Compound & Space group & System & Method & Migration barrier [eV] \\
\hline
orthorhombic Ag2GeS3 & Imm2 & vacancy-mediated Ag self-diffusion, path: the easiest & ML-r2SCAN on a learned potential's paths & 0.29 \\
hexagonal Ga2Se3 & P61 & interstitial Se (Se_i) diffusion, ion charge: 2, path: the easiest & ML-r2SCAN on a learned potential's paths & 0.35 \\
monoclinic V9S16 & Pm & interstitial vanadium diffusion, ion charge: 1, path: the easiest & ML-r2SCAN on a learned potential's paths & 1.18 \\
tetragonal La2Nb2O7Br2 & P42/m & vacancy-mediated O self-diffusion, ion charge: -2, path: the easiest & ML-HSE06 on a learned potential's paths & 0.59 \\
orthorhombic MnSi4 & Pnma & interstitial Mn (Mn_i) diffusion, path: the easiest & ML-r2SCAN on a learned potential's paths & 1.27 \\
monoclinic MnAlCd28S23O9 & Cc & vacancy-mediated O self-diffusion, ion charge: -2, path: the easiest & ML-r2SCAN on a learned potential's paths & 1.55 \\
tetragonal TiGe2 & I41/amd & vacancy-mediated Ge self-diffusion, path: the easiest & ML-r2SCAN on a learned potential's paths & 0.23 \\
trigonal MoC & P-3m1 & vacancy-mediated C self-diffusion, path: the easiest & ML-r2SCAN on a learned potential's paths & 2.57 \\
cubic Zn4SeS3 & P-43m & vacancy-mediated S self-diffusion, ion charge: -2, path: the easiest & ML-HSE06 on a learned potential's paths & 1.63 \\
Au3(NO3)2(N3) & Cmc21 & Au migration by the vacancy mechanism, charge: 1, path: the easiest & ML-r2SCAN on a learned potential's paths & 0.87 \\
monoclinic In2Si2O7 & C2/m & vacancy-mediated In self-diffusion, ion charge: 3, path: the easiest & ML-HSE06 on a learned potential's paths & 1.91 \\
BaMgTi2O6 & I4mm & O migration by the vacancy mechanism, charge: -2, path: the easiest & ML-HSE06 on a learned potential's paths & 0.47 \\
orthorhombic GaBi2As2PO9 & Pbam & vacancy-mediated O self-diffusion, ion charge: -2, path: the easiest & ML-r2SCAN+rVV10 on a learned potential's paths & 0.58 \\
monoclinic CaMg5S6 & C2/m & vacancy-mediated Mg self-diffusion, ion charge: 1, path: the easiest & ML-HSE06 on a learned potential's paths & 1.17 \\
cubic HfN & Fm-3m & vacancy-mediated N self-diffusion, path: the easiest & ML-r2SCAN on a learned potential's paths & 3.29 \\
SrSbAgTe3 & Cmcm & Ag migration by the vacancy mechanism, charge: 1, path: the easiest & ML-HSE06 on a learned potential's paths & 0.72 \\